Compound & Space group & Method & Static dielectric constant \\
\hline
Ba₃PbZrS₆ & R3̄c & ML-r²SCAN & 27 \\
RbLaGeSe₄ & P2₁ & ML-r²SCAN and r²SCAN+rVV10 & 10 \\
KNdGeS4 & P21 & ML-r²SCAN and r²SCAN+rVV10 & 10 \\
Ca₄GaTaO₈ & Cmmm & ML-r²SCAN & 29 \\
CuPt(AlO₃)₂ & R3̄ & ML-r²SCAN & 12 \\
orthorhombic diarsenic pentoxide & - & ML-r²SCAN & 9 \\
AgFeCl₅ & C2/c & ML-r²SCAN+U and HSE06 & 9 \\
Na₂LaGdGe₄O₁₂ & P1 & ML-r²SCAN & 11 \\
Cs4GdSc3Te8 & C2 & ML-r²SCAN+rVV10 and PBEsol & 15 \\
BiSeO₄ & P2₁/c & ML-r²SCAN and PBEsol+U & 34 \\
Sr₃Co₂O₄I₂ & I4/mmm & ML-r²SCAN+U and HSE06 & 11 \\
CaSn₂N₂ & P3̄m1 & ML-r²SCAN & 17 \\